# Machine-learning estimates for known or invented materials

ML-HSE06 with spin–orbit coupling predicts that the In₀.₂₅Ga₀.₇₅As₀.₁₂₅Sb₀.₈₇₅/ZnₓCd₁₋ₓSe (x = 0.3125) heterojunction, (110) orientation, at the in-plane lattice constant of In₀.₂₅Al₀.₇₅Sb (remark: this method failed a lab check) has a barrier height for holes going from In₀.₂₅Ga₀.₇₅As₀.₁₂₅Sb₀.₈₇₅ to Zn₀.₃₁₂₅Cd₀.₆₈₇₅Se of 1.30 eV.
ML-HSE06 with spin–orbit coupling predicts that the In₀.₇₅Ga₀.₂₅As₀.₁₈₇₅P₀.₈₁₂₅/In₀.₃₁₂₅Al₀.₀₆₂₅Ga₀.₆₂₅P heterojunction, (001) orientation, at the in-plane lattice constant of GaAs (remark: this method failed a lab check) has a barrier height for holes going from In₀.₇₅Ga₀.₂₅As₀.₁₈₇₅P₀.₈₁₂₅ to In₀.₃₁₂₅Al₀.₀₆₂₅Ga₀.₆₂₅P of 0.21 eV.
ML-HSE06 with spin–orbit coupling gives the ZnₓCd₁₋ₓSe (x = 0.1875)/GaSb heterojunction, (110) orientation, at the in-plane lattice constant of InAs (remark: this method failed a lab check) a barrier height for holes going from Zn₀.₁₈₇₅Cd₀.₈₁₂₅Se to GaSb of -1.51 eV.
ML-HSE06 with spin–orbit coupling gives the Si₀.₄₆₈₇₅Ge₀.₄₆₈₇₅Sn₀.₀₆₂₅/Si heterojunction, (001) orientation, at the in-plane lattice constant of Si₀.₇₈₁₂₅Ge₀.₂₁₈₇₅ (remark: this method failed a lab check) a barrier height for holes going from Si₀.₄₆₈₇₅Ge₀.₄₆₈₇₅Sn₀.₀₆₂₅ to Si of 0.60 eV.
ML-HSE06 with spin–orbit coupling gives the In₀.₀₆₂₅Al₀.₉₃₇₅As₀.₃₇₅P₀.₆₂₅/InₓAl₁₋ₓAs (x = 0.125) heterojunction, (110) orientation, at the in-plane lattice constant of CdS₀.₆₈₇₅Se₀.₃₁₂₅ (remark: this method failed a lab check) a barrier height for holes going from In₀.₀₆₂₅Al₀.₉₃₇₅As₀.₃₇₅P₀.₆₂₅ to In₀.₁₂₅Al₀.₈₇₅As of -0.18 eV.
ML-HSE06 with spin–orbit coupling gives the GaAs₁₋ₓPₓ (x = 0.25)/Al₀.₅₆₂₅Ga₀.₄₃₇₅As₀.₆₈₇₅P₀.₃₁₂₅ heterojunction, (001) orientation, at the in-plane lattice constant of GaAs (remark: this method failed a lab check) a barrier height for holes going from GaAs₀.₇₅P₀.₂₅ to Al₀.₅₆₂₅Ga₀.₄₃₇₅As₀.₆₈₇₅P₀.₃₁₂₅ of 0.35 eV.
ML-HSE06 with spin–orbit coupling predicts that Al0.1875Ga0.8125As/In0.625Al0.375P on In0.4375Al0.5625P(001) (remark: this method failed a lab check) has a barrier height for holes going from Al₀.₁₈₇₅Ga₀.₈₁₂₅As to In₀.₆₂₅Al₀.₃₇₅P of 0.52 eV.
ML-HSE06 with spin–orbit coupling predicts that the Hg₀.₅Mg₀.₅S₀.₈₁₂₅Se₀.₁₈₇₅/Al₀.₅₆₂₅Ga₀.₄₃₇₅As₀.₃₇₅Sb₀.₆₂₅ heterojunction, (110) orientation, at the in-plane lattice constant of InP (remark: this method failed a lab check) has a barrier height for holes going from Hg₀.₅Mg₀.₅S₀.₈₁₂₅Se₀.₁₈₇₅ to Al₀.₅₆₂₅Ga₀.₄₃₇₅As₀.₃₇₅Sb₀.₆₂₅ of -1.57 eV.
ML-HSE06 with spin–orbit coupling gives GaAs0.8125Sb0.1875/Al0.875Ga0.125As on Al0.75Ga0.25As(001) (remark: this method failed a lab check) a barrier height for holes going from GaAs₀.₈₁₂₅Sb₀.₁₈₇₅ to Al₀.₈₇₅Ga₀.₁₂₅As of 0.82 eV.
ML-HSE06 with spin–orbit coupling gives the Ge/In₀.₂₅Al₀.₅₆₂₅Ga₀.₁₈₇₅As₀.₃₁₂₅P₀.₆₈₇₅ heterojunction, (110) orientation, at the in-plane lattice constant of Ge (remark: this method failed a lab check) a barrier height for holes going from Ge to In₀.₂₅Al₀.₅₆₂₅Ga₀.₁₈₇₅As₀.₃₁₂₅P₀.₆₈₇₅ of 1.22 eV.
ML-HSE06 with spin–orbit coupling gives the Al₀.₀₆₂₅Ga₀.₉₃₇₅As₀.₅P₀.₅/In₀.₆₂₅Al₀.₃₇₅As₀.₈₇₅P₀.₁₂₅ heterojunction, (001) orientation, at the in-plane lattice constant of GaAs₀.₁₂₅P₀.₈₇₅ (remark: this method failed a lab check) a barrier height for holes going from Al₀.₀₆₂₅Ga₀.₉₃₇₅As₀.₅P₀.₅ to In₀.₆₂₅Al₀.₃₇₅As₀.₈₇₅P₀.₁₂₅ of -0.32 eV.
ML-HSE06 with spin–orbit coupling gives the CdS₀.₃₇₅Se₀.₅₆₂₅Te₀.₀₆₂₅/ZnₓMg₁₋ₓTe (x = 0.375) heterojunction, (001) orientation, at the in-plane lattice constant of ZnTe (remark: this method failed a lab check) a barrier height for holes going from CdS₀.₃₇₅Se₀.₅₆₂₅Te₀.₀₆₂₅ to Zn₀.₃₇₅Mg₀.₆₂₅Te of -0.49 eV.
ML-HSE06 with spin–orbit coupling gives the HgₓZn₁₋ₓTe (x = 0.3125)/HgₓCd₁₋ₓS (x = 0.1875) heterojunction, (001) orientation, at the in-plane lattice constant of GaSb (remark: this method failed a lab check) a barrier height for holes going from Hg₀.₃₁₂₅Zn₀.₆₈₇₅Te to Hg₀.₁₈₇₅Cd₀.₈₁₂₅S of 1.18 eV.
ML-HSE06 with spin–orbit coupling gives Si0.71875Ge0.28125/In0.25Al0.75P on Si0.4375Ge0.5625(001) (remark: this method failed a lab check) a barrier height for holes going from Si₀.₇₁₈₇₅Ge₀.₂₈₁₂₅ to In₀.₂₅Al₀.₇₅P of 0.81 eV.
ML-HSE06 with spin–orbit coupling gives the In₀.₁₈₇₅Al₀.₃₇₅Ga₀.₄₃₇₅N/AlN heterojunction, (0001) orientation, at the in-plane lattice constant of GaN (remark: this method failed a lab check) a barrier height for holes going from In₀.₁₈₇₅Al₀.₃₇₅Ga₀.₄₃₇₅N to AlN of 0.47 eV.
ML-HSE06 with spin–orbit coupling gives the In₀.₆₈₇₅Ga₀.₃₁₂₅As₀.₁₈₇₅P₀.₈₁₂₅/AlₓGa₁₋ₓP (x = 0.375) heterojunction, (001) orientation, at the in-plane lattice constant of Al₀.₃₇₅Ga₀.₆₂₅P (remark: this method failed a lab check) a barrier height for holes going from In₀.₆₈₇₅Ga₀.₃₁₂₅As₀.₁₈₇₅P₀.₈₁₂₅ to Al₀.₃₇₅Ga₀.₆₂₅P of 0.65 eV.